Machine-learning estimates, not calculations

With ML-estimated r2SCAN+rVV10, we obtain for TaB(111) (Cmcm) on top of PdGe(011) (Pnma) a W_sep of 2.97 J/m².
Calculations on V3B2(100) (P4/mbm) on top of TaBO4(110) (I41/amd) with ML-estimated r2SCAN+rVV10 (remark: this method failed a lab check: work of separation) yield a W_sep of 2.03 J/m².
Calculations on Mg(0001) on N-ended Ta2N(11−21) (ε-Fe2N structure) with ML-estimated r2SCAN+rVV10 (remark: this method has passed no lab check, and failed one on pairs that react) yield a W_sep of 1.98 J/m².
With ML-estimated r2SCAN+rVV10, we obtain for PtCoO2(0001) (R-3m) on top of GaP(110) (F-43m) (remark: this method failed a lab check: work of separation) a W_sep of 3.82 J/m².
With ML-estimated r2SCAN+rVV10, we obtain for I-42d CuInSe2(110) on R-3m KPrS2(10-14) a W_sep of 0.51 J/m².
With ML-estimated r2SCAN+rVV10, we obtain for the interface between Pt(111) and ilmenite-type ZnTiO3(0001) (remark: this method failed a lab check: a work of adhesion's change between two substrates) a W_sep of 1.18 J/m².
With ML-estimated r2SCAN+rVV10, we obtain for R-3m RbHoS2(10-14) on P21/m In6S7(001) a W_sep of 0.65 J/m².
With ML-estimated r2SCAN+rVV10, we obtain for Ta(110) (Im-3m) on top of Zr5Te4(110) (I4/m) a W_sep of 2.11 J/m².
With ML-estimated r2SCAN+rVV10, we obtain for Au(110) (Fm-3m) on top of Ba2ZnSb2(110) (Ibam) (remark: this method failed a lab check: work of separation) a W_sep of 1.52 J/m².
Calculations on NbIr(110) (P4/mmm) on top of TaN(10-10) (P-6m2) with ML-estimated r2SCAN+rVV10 yield a W_sep of 3.5 J/m².
Calculations on LaGa2(0001) (P6/mmm) on top of TiGa3(001) (I4/mmm) with ML-estimated r2SCAN+rVV10 yield a W_sep of 2.49 J/m².
Calculations on CoSn2(101) (I4/mcm) on top of Cu3Al(001) (Pmmn) with ML-estimated r2SCAN+rVV10 yield a W_sep of 2.05 J/m².
With ML-estimated r2SCAN+rVV10, we obtain for Pm-3m TiTc(110) on Im-3m V(100) a W_sep of 4.57 J/m².
With ML-estimated r2SCAN+rVV10, we obtain for Pd2Si(0001) (P-62m) on top of TiW(110) (Fd-3m) [bcc (110)] a W_sep of 3.97 J/m².
Calculations on PrOBr(001) (P4/nmm) on top of PdSe(001) (P42/mbc) with ML-estimated r2SCAN+rVV10 yield a W_sep of 0.38 J/m².
Calculations on AgInO2(01-12) (R-3m) on top of La2SiO5(010) (P21/c) with ML-estimated r2SCAN+rVV10 yield a W_sep of 1.27 J/m².
With ML-estimated r2SCAN+rVV10, we obtain for CoGa(111) (Pm-3m) on top of PtF4(010) (Fdd2) (remark: this method failed a lab check: work of separation) a W_sep of 3.06 J/m².
Calculations on P21/m ZrTe3(001) on Pnma Sr3GeO(100) with ML-estimated r2SCAN+rVV10 (remark: this method failed a lab check: work of separation) yield a W_sep of 1.14 J/m².
With ML-estimated r2SCAN+rVV10, we obtain for TiW(100) (Fd-3m) [bcc (100)] on top of CuI(11-20) (P63mc) (remark: this method failed a lab check: work of separation) a W_sep of 1.83 J/m².
Calculations on ThNi2(10-11) (P6/mmm) on top of ZrGe2(001) (Cmcm) with ML-estimated r2SCAN+rVV10 yield a W_sep of 2.6 J/m².
Calculations on CaS(100) (Fm-3m) on top of ZnS(100) (F-43m) with ML-estimated r2SCAN+rVV10 yield a W_sep of 0.6 J/m².
With ML-estimated r2SCAN+rVV10, we obtain for P63/mmc Mg(10-10) on C2/m Sc2Si2O7(110) (remark: this method failed a lab check: work of separation) a W_sep of 0.79 J/m².
With ML-estimated r2SCAN+rVV10, we obtain for CuAlS2(101) (I-42d) on top of BeO(10-10) (P63mc) a W_sep of 0.47 J/m².
Calculations on TaB2(0001) (P6/mmm) on top of Hf5Al3N(0001) (P63/mcm) with ML-estimated r2SCAN+rVV10 yield a W_sep of 4.87 J/m².